Surrogate-model predictions

Formula  System  Functional  Energy barrier for diffusion (excluding formation) [eV]
SiC  N interstitial carrying total charge -1, 3C  surrogate HSE06  2.21